Estimated by a model fitted to DFT

Compound  Functional  Remark  Ideal work of separation [J m⁻²]
cubic TbN (100) with a monoclinic TaAs₂ (20-1) overlayer  ML-estimated r²SCAN+rVV10  this method failed a lab check: work of separation  1.3
orthorhombic YGe (001) with a hexagonal Ta₂GaC (0001) overlayer  ML-estimated r²SCAN+rVV10  -  3.1
Cmce Ga(111) on C2/m Ni3Sn4(001)  ML-estimated r²SCAN+rVV10  -  1.7
rhombohedral CaUO₄ (01-12) with a cubic Ni (111) overlayer  ML-estimated r²SCAN+rVV10  this method failed a lab check: work of separation  1.7
Fm-3m Li2O(111) on P63mc CdS(0001)B  ML-estimated r²SCAN+rVV10  -  0.7
cubic CuAu₃ (110) with a cubic Mo (111) overlayer  ML-estimated r²SCAN+rVV10  -  3.9
Pm-3m Sc3InN(110) on Cmcm Hf3AlN(010)  ML-estimated r²SCAN+rVV10  -  2.6
Tl (0001)/TaSi₂ (0001) (C40 structure) interface  ML-estimated r²SCAN+rVV10  this method has passed no lab check, and failed one on pairs that react  1.5
Fdd2 Ba3P4(010) on R-3m RbLaSe2(0001)  ML-estimated r²SCAN+rVV10  -  0.6
TiO₂ (101) (I4₁/amd) with an orthorhombic AlInN₂ (010) [wurtzite (10-10)] overlayer  ML-estimated r²SCAN+rVV10  -  1.9
monoclinic XeF₄ (10-2) with a tetragonal Ga₂AsP (112) [zincblende (110)] overlayer  ML-estimated r²SCAN+rVV10  -  1.9
cubic Ca₂Nb₂O₇ (110) with an orthorhombic LiC (011) overlayer  ML-estimated r²SCAN+rVV10  -  0.8
Sc(0001) on HfO2(001) (tetragonal zirconia structure)  ML-estimated r²SCAN+rVV10  this method failed a lab check: a work of adhesion's change between two substrates  2.5
rhombohedral LaAlO₃ (11-20) with a hexagonal Mo₂GaC (0001) overlayer  ML-estimated r²SCAN+rVV10  this method failed a lab check: work of separation  2.1
cubic Rh (100) with a tetragonal BaNb₄O₆ (001) overlayer  ML-estimated r²SCAN+rVV10  -  2.2
tetragonal Pd₄S (100) with a cubic Cu (111) overlayer  ML-estimated r²SCAN+rVV10  -  3.3